SrZn2In3 (021) (C2/m) was studied in ML-RPBE, where its E_ads of CO (RPBE) equals -0.32 eV.